Estimates, from a fitted model

# ML-estimated energy of formation [eV/atom]
Si3BrO4F3 = -2.95
Ni0.96Cu0.04Mn2 = -0.14
Ba5Ag6S12 = -1.16
Br6GdLi3 = -1.95
Ni2O = -0.62
Yb7Sn2 = -0.48
Ag3NbS4 = -0.52
YbMn2 = -0.10
Ca4Au3 = -0.68
CsGe4H4IN2O3 = -0.87
TbBrO = -3.27
ScTeRh2I7 = -0.71
Nb0.9Zr0.1N0.8 = -1.17
Tb4Nd2SO8 = -3.80
Sb2O2 = -1.20
Li6MgCl8 = -2.13
Ni(AuO2)2 = -0.46
MnSn2Hg2SeS4 = -0.51
Na3Cs(MoO4)2 (P-3m1, no. 164) = -2.20
Na4O6 = -1.07
CeBr4 = -1.88
Pt3Pd8 (C2/m, no. 12) = -0.03
DyV3H6O6 = -1.73
Tm3Fe5O12 (Pmna, no. 53) = -2.60